Compound, Symmetry, Case, Functional, Antisite pair formation energy (nearby sites) [eV]
Mg2BeZnS4, I-42m, "Mg and Zn on each other's sites, charge: 0", ML-r²SCAN, -0.14
hexagonal Pt2Bi, "P63/mmc, no. 194", "Pt_Bi + Bi_Pt antisite pair, charge: 0", ML-r²SCAN, 2.05
orthorhombic Ca3VO4, "Cmmm, no. 65", "V–Ca antisite pair, charge: 0", ML-r²SCAN+U, 2.06
tetragonal ThPd3, "I4/mmm, no. 139", "Pd_Th + Th_Pd antisite pair, charge: 0", ML-r²SCAN, 3.36